At the ML-r2SCAN+U shifted to the HSE06 gap level, orthorhombic CH7ClCuN2O6 in Pnma shows an onset of direct absorption at 10 per μm of 5.37 eV.
At the ML-r2SCAN+U shifted to the HSE06 gap level, orthorhombic Co2RbF6 in Pnma shows an onset of direct absorption at 10 per μm of 1.87 eV.
According to ML-r2SCAN+U shifted to the HSE06 gap, K2MnF6 in C2/m has an onset of direct absorption at 10 per μm of 6.16 eV.
According to ML-r2SCAN+rVV10 shifted to the HSE06 gap, tetragonal Ga5Rb12K8Br25 in I-42d has an onset of direct absorption at 10 per μm of 4.11 eV.
At the ML-r2SCAN+rVV10 shifted to the HSE06 gap level, monoclinic potassium hexafluorostannate(IV) in P2_1/c shows an onset of direct absorption at 10 per μm of 8.75 eV.
At the ML-r2SCAN+rVV10 shifted to the HSE06 gap level, monoclinic BiAg2TlSe3S in Cm shows an onset of direct absorption at 10 per μm of 1.56 eV.
At the ML-r2SCAN+rVV10 shifted to the HSE06 gap level, monoclinic HgPb2O2I2 in C2/m shows an onset of direct absorption at 10 per μm of 3.57 eV.
According to ML-r2SCAN shifted to the HSE06 gap, tetragonal CoAg2BaF6 in P4_2/ncm has an onset of direct absorption at 10 per μm of 5.98 eV.
At the ML-r2SCAN shifted to the HSE06 gap level, Nd2O5 in C2/c shows an onset of direct absorption at 10 per μm of 5.46 eV.
According to ML-r2SCAN shifted to the HSE06 gap, monoclinic BiLi5O4 in P2_1/c has an onset of direct absorption at 10 per μm of 4.03 eV.
At the ML-r2SCAN+rVV10 shifted to the HSE06 gap level, tetragonal TiAs2S8 in P-4n2 shows an onset of direct absorption at 10 per μm of 2.70 eV.
According to ML-r2SCAN+U+rVV10 shifted to the HSE06 gap, orthorhombic InCoCeCl6 in Pnn2 has an onset of direct absorption at 10 per μm of 5.00 eV.
According to ML-r2SCAN shifted to the HSE06 gap, triclinic Y2Li2Cs2P4O15 in P-1 has an onset of direct absorption at 10 per μm of 8.30 eV.
According to ML-r2SCAN shifted to the HSE06 gap, CaIn2O6 in C2/c has an onset of direct absorption at 10 per μm of 4.71 eV.
At the ML-r2SCAN shifted to the HSE06 gap level, monoclinic Ca12Te3SeO24 in P2_1/c shows an onset of direct absorption at 10 per μm of 5.36 eV.
According to ML-r2SCAN shifted to the HSE06 gap, monoclinic Cd4ZnSrTe2O12 in P2_1/m has an onset of direct absorption at 10 per μm of 4.34 eV.
According to ML-r2SCAN shifted to the HSE06 gap, monoclinic InBiLi4O6 in C2 has an onset of direct absorption at 10 per μm of 4.08 eV.
According to ML-r2SCAN+U+rVV10 shifted to the HSE06 gap, tetragonal W3CoK6FrBr9F12 in I4/m has an onset of direct absorption at 10 per μm of 3.74 eV.
At the ML-r2SCAN+U shifted to the HSE06 gap level, monoclinic Pd3Ag6Ti6Na4Cl28 in P2/m shows an onset of direct absorption at 10 per μm of 2.42 eV.
At the ML-r2SCAN shifted to the HSE06 gap level, Po14PdPtO32 in P-1 shows an onset of direct absorption at 10 per μm of 3.13 eV.
According to ML-r2SCAN shifted to the HSE06 gap, triclinic Sc7UH7Pt7O31 in P-1 has an onset of direct absorption at 10 per μm of 3.31 eV.
According to ML-r2SCAN+rVV10 shifted to the HSE06 gap, monoclinic In2Mg2TlCl7 in C2/m has an onset of direct absorption at 10 per μm of 4.42 eV.
At the ML-r2SCAN+rVV10 shifted to the HSE06 gap level, orthorhombic CoTl2Br2Cl2 in Ama2 shows an onset of direct absorption at 10 per μm of 4.05 eV.
According to ML-r2SCAN+rVV10 shifted to the HSE06 gap, orthorhombic C4H4BrN3 in Cmce has an onset of direct absorption at 10 per μm of 4.48 eV.
At the ML-r2SCAN shifted to the HSE06 gap level, La2GaRhO6 in P21/c shows an onset of direct absorption at 10 per μm of 3.85 eV.
According to ML-r2SCAN+rVV10 shifted to the HSE06 gap, orthorhombic NiPaRb3Cs2Se9 in F222 has an onset of direct absorption at 10 per μm of 2.21 eV.
According to ML-r2SCAN shifted to the HSE06 gap, tetragonal ZnNd2BaO5 in I4/mcm has an onset of direct absorption at 10 per μm of 5.81 eV.
At the ML-r2SCAN+U shifted to the HSE06 gap level, rhombohedral CrBe2RbF8 in R-3 shows an onset of direct absorption at 10 per μm of 8.06 eV.
According to ML-r2SCAN+rVV10 shifted to the HSE06 gap, triclinic C8H10N4O5 in P-1 has an onset of direct absorption at 10 per μm of 4.02 eV.
At the ML-r2SCAN shifted to the HSE06 gap level, cubic BaSi2Te5 in Fd-3m shows an onset of direct absorption at 10 per μm of 2.37 eV.
According to ML-r2SCAN+rVV10 shifted to the HSE06 gap, tetragonal LiNa4KAs2Se8 in P-42_1c has an onset of direct absorption at 10 per μm of 3.10 eV.
According to ML-r2SCAN+rVV10 shifted to the HSE06 gap, Tl14Ge9PbI6Br42 in P-1 has an onset of direct absorption at 10 per μm of 3.28 eV.